A fitted model's guesses for known or invented materials (not calculations):

I-42d CuInTe2(103) on Pm-3m BaMoO3(100) | ML-r2SCAN+rVV10 (remark: this method failed a lab check) | work of separation: 0.9 J/m²
GaN channel with an a-Ca₀.₆Hf₀.₄O₁.₄ dielectric | ML-r2SCAN with hybrid band edges (remark: a learned potential made the glass; this method failed a lab check) | electron barrier: 1.6 eV